Task: estimate the ML-r²SCAN result for RaSr2MgSi2O8 (P-3m1, no. 164).
Answer: estimated direct-gap volume deformation potential aV -7.91 eV

Task: estimate the ML-r2SCAN shifted to the HSE06 gap result for BaPtO3 (barium platinate) (Pm-3m, no. 221).
Answer: direct absorption edge (α = 10 μm⁻¹) 2.04 eV

Q: What does ML-r2SCAN+rVV10 shifted to the HSE06 gap give for K2Be3SiAs4 (I-42d, no. 122)?
A: The η_max of an ideal 0.5 μm thick solar cell (direct transitions only) is 16.8 %.

Task: estimate the ML-HSE result for BaHI (P4/nmm).
Answer: refractive index (RI) 2.04